YAg3Ga in Pmmn by ML-DFT (PBEsol) -> predicted band gap E_g 0.00 eV
Hf3Th4Ta2C8 in C2/m by ML-r2SCAN meta-GGA -> predicted band gap E_g 0.00 eV